Within ML-DFT-HSE06, Na$_2$ZnGeTe$_3$Se (space group Cm, No. 8) is found to have an estimated VBM–CBM gap of 1.11 eV. Within ML-HSE06+D3, K23Tl(CN2)12 (space group Cm) is found to have an estimated VBM–CBM gap of 3.97 eV. Within ML-DFT-HSE06, Rb2Cl3 (space group Imma) is found to have an estimated VBM–CBM gap of 3.00 eV. Within ML-DFT-HSE06, Ac$_4$Ti$_4$O$_{11}$ (space group Amm2, No. 38) is found to have an estimated VBM–CBM gap of 0.44 eV.